formula	space group	method	result
O10Os3S5Ta3	P3	ML-r2SCAN+rVV10	F_vib(1000 K) -233 meV per atom
Fe2O2Te	I4/mmm	ML-r2SCAN	elastic anisotropy index Aᵁ 2.4
C3NaY	Pmmn	ML-r2SCAN	single-crystal elastic constant C33 112 GPa
Ca2Cu2Si4SrZn2	Immm	ML-r2SCAN	dielectric loss factor ε″ at 633 nm wavelength 11